Surrogate-model predictions for possibly hypothetical materials (not simulated directly):

crystal	space group	theory	refractive index n$_{c}$ at 589 nm
CsPH$_{2}$SeO$_{3}$	Pnma, #62	ML-r2SCAN shifted to the HSE06 gap	1.70